formula	space group	system	functional	remark	E(+1/0) - E_VBM [eV]
W2MoSe6	P-6m2, hexagonal	chlorine incorporated on the selenium sublattice	ML-DFT-HSE06	further charges may be stable	0.99
KMgP3O9	P-6c2, hexagonal	fluorine incorporated on the oxygen sublattice	ML-r2SCAN with HSE06 band edges	further charges may be stable	4.11
AgIn2AsS2	I-4m2, tetragonal	tin incorporated on the indium sublattice	ML-DFT-HSE06	further charges may be stable	0.77
CaYCuTeSe2	Cmcm, orthorhombic	zirconium incorporated on the yttrium sublattice	ML-r2SCAN+rVV10 with HSE06 band edges	further charges may be stable	0.95
Ga3AlSb4	P-43m, cubic	native gallium interstitial	ML-r2SCAN+rVV10 with HSE06 band edges	further charges may be stable	1.02
kesterite Cu2BeSnSe4	-	vanadium incorporated on the tin sublattice	ML-r2SCAN with HSE06 band edges	further charges may be stable	0.18
PN4H8I	P4/nbm, tetragonal	native phosphorus interstitial	ML-r2SCAN with HSE06 band edges	further charges may be stable	2.73
Y2O3	Pnma, orthorhombic	chlorine incorporated on the oxygen sublattice	ML-DD-RSH-CAM	further charges may be stable	5.17
CsTeSe3	P2_1/c, monoclinic	antimony incorporated on the selenium sublattice	ML-r2SCAN+rVV10 with HSE06 band edges	further charges may be stable	0.13
Ga3AlP4	I-42m, tetragonal	silicon incorporated on the aluminum sublattice	ML-r2SCAN with HSE06 band edges	further charges may be stable	2.24
Ba3P2Se8	P2_1/c, monoclinic	lanthanum incorporated on the barium sublattice	ML-r2SCAN+rVV10 with HSE06 band edges	further charges may be stable	1.74
SnLi2Se3	Cc	interstitial Li	ML-r2SCAN+rVV10 with HSE06 band edges	further charges may be stable	2.18
B2S3	C2/m, monoclinic	sulfur vacancy	ML-r2SCAN with HSE06 band edges	further charges may be stable	0.76
ScPtSb	F-43m	Cr on Sb's site	ML-DD-RSH-CAM	further charges may be stable	0.01
FeO	P6_3mc, hexagonal	cobalt incorporated on the iron sublattice	ML-r2SCAN with HSE06 band edges	further charges may be stable	0.76
KNbO3	R3m, rhombohedral	tungsten incorporated on the niobium sublattice	ML-r2SCAN with HSE06 band edges	further charges may be stable	3.40
ZnBe3Se4	P-43m, cubic	palladium incorporated on the beryllium sublattice	ML-DD-RSH-CAM	further charges may be stable	0.75
C8H8Cu2N8	P21/c	Si on N's site	ML-r2SCAN+rVV10 with HSE06 band edges	further charges may be stable	0.95
SrGeTeO6	P312, trigonal	fluorine incorporated on the oxygen sublattice	ML-DFT-HSE06	further charges may be stable	3.88
Li5BiO4	Pbca, orthorhombic	oxygen vacancy	ML-DFT-HSE06	further charges may be stable	2.19
SrY2S4	Cmcm, orthorhombic	fluorine incorporated on the sulfur sublattice	ML-r2SCAN+rVV10 with HSE06 band edges	further charges may be stable	2.19
spinel ZnSc2O4	-	zirconium incorporated on the scandium sublattice	ML-DFT-HSE06	further charges may be stable	4.89
Rb2Li4Te3	C2/m, monoclinic	native rubidium interstitial	ML-r2SCAN with HSE06 band edges	further charges may be stable	2.81
Ag2CdSiTe4	I-42m, tetragonal	lanthanum incorporated on the silver sublattice	ML-DFT-HSE06	further charges may be stable	0.91